# Properties predicted by machine learning for possibly hypothetical materials

ML-r2SCAN+rVV10 predicts that Li5Hf3Se8 (R-3m) has a plasma frequency of 2.6 eV.
ML-r2SCAN gives Sr2Ni2ZnGa (Ibam) a plasma frequency of 3.6 eV.
ML-r2SCAN+rVV10 gives monoclinic Ni₂PdS₆ (No. 12) a plasma frequency of 1.6 eV.
ML-r2SCAN gives trigonal Ga₆Cu₁₆Sn₃Pd₈ (No. 149) a plasma frequency of 5.3 eV.
ML-r2SCAN predicts that monoclinic La₅ZnGa₃NiSn₃ (No. 6) has a plasma frequency of 2.0 eV.
ML-r2SCAN predicts that rhombohedral Zn₇Al₆ (No. 166) has a plasma frequency of 8.1 eV.
ML-r2SCAN gives hexagonal Hf₆NiP₂ (No. 189) a plasma frequency of 3.4 eV.
ML-r2SCAN gives trigonal Sc₃AgGa₂ (No. 164) a plasma frequency of 2.8 eV.
ML-r2SCAN gives orthorhombic La₄Ni₃Tl (No. 44) a plasma frequency of 2.8 eV.
ML-r2SCAN gives tetragonal SiRhPt₆ (No. 123) a plasma frequency of 4.5 eV.
ML-r2SCAN gives hexagonal Lu₅Si₃N (No. 193) a plasma frequency of 1.5 eV.
ML-r2SCAN+rVV10 gives tetragonal SrSn₂Sb (No. 123) a plasma frequency of 6.8 eV.
ML-r2SCAN gives tetragonal TiTe₉Al₂ (No. 123) a plasma frequency of 3.0 eV.
ML-r2SCAN+rVV10 gives tetragonal KAc₆Mn₃Ag₂S₁₀ (No. 129) a plasma frequency of 1.9 eV.
ML-r2SCAN gives TiCo2As (Fm-3m) a plasma frequency of 3.2 eV.
ML-r2SCAN predicts that cubic ZrNiCuGa (No. 216) has a plasma frequency of 3.6 eV.
ML-r2SCAN gives triclinic Zn₆Ga₇Ag₈W₄ (No. 1) a plasma frequency of 3.6 eV.
ML-r2SCAN gives orthorhombic TiY₄Pt₃ (No. 71) a plasma frequency of 2.6 eV.
ML-r2SCAN gives tetragonal Co₅PdPt₂ (No. 139) a plasma frequency of 6.0 eV.
ML-r2SCAN predicts that orthorhombic La₃IrSi₂ (No. 62) has a plasma frequency of 1.3 eV.
ML-r2SCAN gives monoclinic CoCu₄₇Sn₁₆ (No. 8) a plasma frequency of 4.1 eV.
ML-r2SCAN predicts that orthorhombic Mg₂ZrCr₃Sn₆Ir₁₂ (No. 25) has a plasma frequency of 2.4 eV.
ML-r2SCAN predicts that rhombohedral CaRh₁₂B₆ (No. 166) has a plasma frequency of 3.2 eV.
ML-r2SCAN predicts that tetragonal Mg₂Ir₅SiP₂ (No. 127) has a plasma frequency of 4.0 eV.